A fitted model's guesses for real and hypothetical materials:

- hexagonal Ti3Rh2Au3 in P-62m, hexagonal: ML-r2SCAN shear modulus μ 66 GPa
- Si0.86Al0.11Ta0.03O1.96 glass: an ML model of a learned potential density 2.36 g/cm3
- orthorhombic Sr2Pd2Bi in Immm, orthorhombic: ML-r2SCAN+rVV10 shear modulus μ 24.4 GPa
- tetragonal YNb3SiS4 in I4/mcm, tetragonal, (110) face: ML-r2SCAN work function Φ 4.62 eV